Estimated by a model fitted to DFT

| Compound | Method | Remark | W$_{sep}$ [J m-2] |
|---|---|---|---|
| I41md TaAs(103) on R-3m KLaTe2(10-14) | ML-estimated r2SCAN+rVV10 | this method failed a lab check: work of separation | 0.5 |
| tetragonal pentaniobium trisilicide (110) with a cubic nickel monoaluminide (110) overlayer | ML-estimated r2SCAN+rVV10 | - | 3.56 |
| R-3m Bi(01-12) on Imm2 Cu2SnTe3(010) | ML-estimated r2SCAN+rVV10 | - | 0.35 |
| P6/mmm YSi2(10-11) on Im-3m Cr(110) | ML-estimated r2SCAN+rVV10 | - | 3.05 |
| tetragonal SrAu$_2$O$_4$(110) with a cubic carbon(111) overlayer | ML-estimated r2SCAN+rVV10 | - | 2.79 |
| cubic MgAu(100) with a 1T'-MoTe$_2$(001) overlayer | ML-estimated r2SCAN+rVV10 | - | 1.06 |
| barium(110) on Ca-terminated orthorhombic perovskite-type calcium stannate (010) | ML-estimated r2SCAN+rVV10 | this method failed a lab check: a work of adhesion's change between two substrates | 0.96 |
| Fddd BaAu2P4(001) on Pnnm RuSb2(110) | ML-estimated r2SCAN+rVV10 | - | 1.28 |
| rhombohedral B$_{13}$C$_2$(01-15) with a cubic scandium antimonide (100) overlayer | ML-estimated r2SCAN+rVV10 | - | 1.97 |
| 4H-CdBr$_2$(0001) [4H polytype] with a trigonal zirconium ditelluride (0001) overlayer | ML-estimated r2SCAN+rVV10 | this method failed a lab check: work of separation | 0.25 |
| tantalum(110) on O-terminated delafossite-type PtCoO$_2$(0001) | ML-estimated r2SCAN+rVV10 | this method has passed no lab check, and failed one on pairs that react | 5.25 |
| trigonal hafnium disulfide (0001) with a cubic TiW(100) [bcc (100)] overlayer | ML-estimated r2SCAN+rVV10 | this method failed a lab check: work of separation | 2.02 |
| bcc chromium(110) with a tetragonal MnPd(101) overlayer | ML-estimated r2SCAN+rVV10 | - | 3.5 |
| MAX-phase Ti$_2$GaN(0001) with a trigonal silver subfluoride (10-10) overlayer | ML-estimated r2SCAN+rVV10 | - | 4.15 |
| gold(001) on fluorite-type cobalt disilicide (111) | ML-estimated r2SCAN+rVV10 | this method has passed no lab check, and failed one on pairs that react | 2.69 |
| antiperovskite K$_3$OI(100) with a D022 NbGa$_3$(112) overlayer | ML-estimated r2SCAN+rVV10 | this method failed a lab check: work of separation | 1.84 |
| hexagonal hafnium diboride (10-11) with an orthorhombic FeAl$_6$(001) overlayer | ML-estimated r2SCAN+rVV10 | - | 2.88 |
| trigonal BaMg$_2$As$_2$(0001) with a rhombohedral bismuth telluride (0001) overlayer | ML-estimated r2SCAN+rVV10 | - | 0.54 |
| rhombohedral KNdTe$_2$(10-11) with a tetragonal germanium dioxide (100) overlayer | ML-estimated r2SCAN+rVV10 | - | 0.59 |
| fluorite calcium fluoride (111) with a MAX-phase Ti$_2$AlN(0001) overlayer | ML-estimated r2SCAN+rVV10 | this method failed a lab check: work of separation | 0.76 |
| tetragonal Hf$_3$Ge(110) with a B2 HoMg(110) overlayer | ML-estimated r2SCAN+rVV10 | - | 2.7 |
| zinc-blende zinc telluride (110) with a tetragonal silver indium selenide (103) overlayer | ML-estimated r2SCAN+rVV10 | - | 0.42 |
| Pm-3m LaCd(111) on P63mc BeO(0001)B | ML-estimated r2SCAN+rVV10 | this method failed a lab check: work of separation | 1.91 |
| P42/mnm CoGa3(111) on Pm-3m Cu3Au(111) | ML-estimated r2SCAN+rVV10 | - | 2.37 |
| hexagonal thulium(0001) with a C15 NdPt$_2$(111) overlayer | ML-estimated r2SCAN+rVV10 | - | 3.51 |
| perovskite Ti$_3$AlC(100) with a tetragonal BaNb$_4$O$_6$(001) overlayer | ML-estimated r2SCAN+rVV10 | - | 3.53 |
| P4/mmm TiAl(110) on R-3m Ba2NF(10-14) | ML-estimated r2SCAN+rVV10 | this method failed a lab check: work of separation | 1.76 |
| orthorhombic Sr$_3$GeO(100) with an α-V$_2$C(110) overlayer | ML-estimated r2SCAN+rVV10 | this method failed a lab check: work of separation | 2.25 |
| nickel(001) on tugarinovite-type molybdenum dioxide (010) | ML-estimated r2SCAN+rVV10 | this method has passed no lab check, and failed one on pairs that react | 2.2 |
| scheelite-type zirconium germanate (112) with a tetragonal tin dioxide (110) overlayer | ML-estimated r2SCAN+rVV10 | - | 1.29 |
| Pnnm RuAs2(010) on Pm-3m BaSnO3(100) | ML-estimated r2SCAN+rVV10 | - | 1.08 |
| α-Cr$_2$O$_3$(01-12) with a CsCl-type thallium chloride (110) overlayer | ML-estimated r2SCAN+rVV10 | - | 0.58 |